Estimated by a model fitted to DFT

Task: estimate the ML-predicted HSE06 result for Si on the Hf sublattice in the first coordination shell of an extra N atom between lattice sites in polar orthorhombic HfO2 (remark: shallow levels aren't counted).
Answer: +3/+2 charge-state transition energy above the VBM 1.83 eV

Task: estimate the surrogate HSE06 result for P on the O sublattice and H at an interstitial site side by side in α-quartz SiO2 (remark: shallow levels aren't counted).
Answer: transition level above valence band (+2/+1) 1.39 eV

Q: What does ML-estimated HSE06 give for the Ga_C-Li_i pair in C (Fd-3m) (remark: shallow levels aren't counted)?
A: The transition level above valence band (+1/0) is 0.24 eV.

Task: estimate the surrogate HSE06 result for a complex of the N-on-O substitution and a single C atom replacing O at nearest-neighbour separation in θ-Al2O3 (remark: shallow levels aren't counted).
Answer: energy of the 0/-1 transition above the valence band top 3.56 eV

Task: estimate the ML-estimated HSE06 result for a single Mg atom replacing Si and Ga occupying one Si site side by side in Si-I (remark: shallow levels aren't counted).
Answer: thermodynamic +1/0 level above the valence band 0.09 eV

Q: What does ML-HSE06 give for In on the Zr site paired with Si at a Zr site in monoclinic ZrO2 (remark: shallow levels aren't counted)?
A: The transition level for 0/-1 relative to the VBM is 0.98 eV.

Q: What does estimated HSE06 give for the 1NN complex of In on the O sublattice with Te substituting for O in bixbyite In2O3 (remark: shallow levels aren't counted)?
A: The (+1/0) level measured from the valence band maximum is 2.31 eV.

Q: What does estimated HSE06 give for a Be_W substitution next to an extra, interstitial Ni atom in 2H-WS2 (remark: shallow levels aren't counted)?
A: The -1/-2 thermodynamic level (from VBM) is 0.77 eV.

Q: What does estimated HSE06 give for the Pd_Si-N_i complex in 4H-SiC (remark: shallow levels aren't counted)?
A: The -2/-3 charge-state transition energy above the VBM is 3.12 eV.

Task: estimate the ML-predicted HSE06 result for Hf at a Ce site next to Y substituting for Ce in fluorite CeO2 (remark: shallow levels aren't counted).
Answer: transition level for 0/-1 relative to the VBM 0.91 eV

Task: estimate the estimated HSE06 result for a nearest-neighbor pair of Cl at an O site and Cl at an O site in bixbyite Y2O3 (remark: shallow levels aren't counted).
Answer: transition level above valence band (+2/+1) 4.76 eV

Q: What does ML-HSE06 give for a single N vacancy and Y on the Si sublattice on neighbouring sites in Si2N2O (Cmc21) (remark: shallow levels aren't counted)?
A: The position of the 0/-1 level above the VBM is 4.04 eV.

Task: estimate the estimated HSE06 result for Cl on N's site next to F on N's site in h-BN (P63/mmc) (remark: shallow levels aren't counted).
Answer: ε(+1/0) referenced to the valence band edge 3.41 eV

Q: What does ML-predicted HSE06 give for vanadium (V, which isn't a vacancy) on Si's site next to a vacancy of Si in zinc-blende SiGe (F-43m) (an ordered alloy) (remark: shallow levels aren't counted)?
A: The E(−1/−2) - E_VBM is 0.81 eV.

Task: estimate the ML-predicted HSE06 result for C substituting for N complexed with the vanadium interstitial in hexagonal GaN (remark: shallow levels aren't counted).
Answer: transition level above valence band (+2/+1) 1.97 eV

Task: estimate the surrogate HSE06 result for Be on Ga's site next to P on Ga's site in β-Ga2O3 (C2/m) (remark: shallow levels aren't counted).
Answer: E(+1/-1) − E_VBM 4.06 eV

Q: What does ML-HSE06 give for a complex of the Cu_Ga substitutional defect and one Ag atom in place of a host Ga atom at nearest-neighbour separation in zinc-blende GaAs (remark: shallow levels aren't counted)?
A: The ε(-1/-2) − E_V is 0.43 eV.

Q: What does ML-predicted HSE06 give for substitutional P on the O sublattice paired with interstitial Cl in HfSiO4 (I41/amd) (remark: shallow levels aren't counted)?
A: The +4/+2 level relative to the VBM is 1.84 eV.

Q: What does ML-predicted HSE06 give for a nearest-neighbor pair of a N atom occupying a Se site and K at a W site in bulk 2H-WSe2 (remark: shallow levels aren't counted)?
A: The transition level above valence band (-1/-2) is 0.82 eV.

Task: estimate the estimated HSE06 result for P on In's site next to Sb on In's site in ZB InP (remark: shallow levels aren't counted).
Answer: +2/+1 level relative to the VBM 0.94 eV